Estimated by a model fitted to DFT

Q: What does surrogate HSE06 give for Al on the C sublattice next to N occupying one C site in 4H-SiC?
A: The binding energy (positive if they attract) (Al_C(0) + N_C(+1) → Al_C–N_C(+1)) is 0.37 eV.

Task: estimate the ML-HSE06 result for one Sr atom in place of a host Hf atom with Se substituting for O as its nearest neighbour in monoclinic HfO2 in P21/c (remark: shallow levels aren't counted).
Answer: transition level above valence band (+2/0) 1.87 eV

Q: What does ML-HSE06 give for Mn on C's site next to interstitial C in diamond (C)?
A: The pair binding energy for a Fermi level at the valence band's top is 2.33 eV.

Q: What does estimated HSE06 give for the Si_B-Ta_B complex in cubic BN (remark: shallow levels aren't counted)?
A: The E_C − ε(+3/+2) is 3.35 eV.